Approximate values from a learned model for real and hypothetical materials:

We ran ML-r2SCAN on CuCr₄GeS₈ [F-43m] and found that its logarithmic derivative of the magnetic moment with respect to volume is 0.5.